A fitted model's guesses for materials that may not exist.

With ML-r2SCAN+rVV10 with HSE06 band edges, we obtain for PbI2 monolayer on a RuAl(110) electrode (remark: this method failed a lab check) a Φ_Bn of 0.72 eV.